Estimated by a model fitted to DFT

crystal  space group  system  functional  remark  result
diamond cubic Si  -  nearest-neighbor pair of a Na_i interstitial and interstitial fluorine  surrogate HSE06  -  binding energy of the 0 complex 0.82 eV
β-Ga2O3  -  nearest-neighbor pair of a Ga_i interstitial and a F atom occupying an O site  ML-predicted HSE06  shallow levels aren't counted  ε(+2/0) − E_V 3.97 eV
polar orthorhombic HfO2  -  Ba on Hf's site next to Sc on Hf's site  surrogate HSE06  -  binding energy of the -3 complex -0.17 eV
ceria (CeO2)  Fm-3m  Ag on the Ce sublattice directly beside the P-on-O substitution  ML-HSE06  -  binding energy of the neutral pair 5.35 eV
monoclinic ZrO2  -  Ti_Zr-Li_i pair  surrogate HSE06  -  fixed-charge binding energy for Ti_Zr(-1) + Li_i(0) → Ti_Zr–Li_i(-1) 0.81 eV
wurtzite GaN  P63mc  Zr in place of one Ga atom beside Si at a N site  surrogate HSE06  shallow levels aren't counted  +2/+1 level below the conduction band minimum 2.51 eV
C  Fd-3m  Si on C's site next to interstitial Ni  surrogate HSE06  -  neutral binding energy 0.25 eV
3C-SiC  -  O at a site normally held by C with substitutional N on the Si site as its nearest neighbour  ML-HSE06  shallow levels aren't counted  ε(+3/+1) − E_V 0.42 eV